Machine-learning estimates, not calculations

The Ga vacancy paired with Lu at a site normally held by Ga at nearest-neighbour distance in wurtzite GaN was studied in estimated HSE06 (remark: shallow levels aren't counted), where its transition level above valence band (0/-1) equals 1.41 eV. Within ML-r2SCAN, C migration by the interstitial mechanism in Al2O3 (space group R-3c) (corundum, charge +2) is found to have a migration barrier of 2.98 eV.